SiAlLaOxNy glass (Si:Al:La = 38:32:30, O:N = 77:23) by an ML model of a learned potential => density 4.10 g/cm³